Estimates, from a fitted model

For each compound: ML-estimated bulk modulus [GPa]; ML-estimated thermal conductivity [W/(m K)]; ML-estimated formation enthalpy [eV atom⁻¹]; ML-estimated temperature of fusion [kelvins]; ML-estimated highest Raman-active frequency [cm⁻¹]
potassium praseodymium iridium oxide KPr5Ir4O16, 157, 2.13, -2.4, 1800, 680
PbBiO2Cl0.98Br0.02, 54, 0.85, -1.3, 1100, 520
Ba2BNbO6, 92, 2.30, -3.1, 1900, 1300
cerium titanium oxide CeTiO4, 190, 5.4, -3.5, 2100, 680
FeSiP3Cd, 90, 3.64, -0.30, 1200, 510
Ba4P2O, 42.3, 0.84, -1.6, 1500, 340
LaIn intermetallic, 48.7, 13.2, -0.59, 1500, 120
iridium silicide Ir5Si4, 248, 25.5, -0.60, 1800, 440
CMoO9Pb4, 43.4, 0.83, -1.5, 1100, 1400
platinum phosphide Pt3P, 227, 11.3, -0.37, 1400, 390
CaP, 58, 3.99, -1.2, 1700, 420
manganese bismuth sulfide Mn2Bi2S (space group P-3m1), 34.9, 4.20, -0.35, 930, 260
niobium silver telluride Nb4AgTe8, 56, 1.54, -0.51, 1500, 260
FeSbSe, 101, 5.9, -0.28, 1300, 320
La5Sb6P3O7, 68, 6.5, -2.2, 1600, 560
Sr3Al2N2O11, 87, 2.14, -2.4, 1300, 1300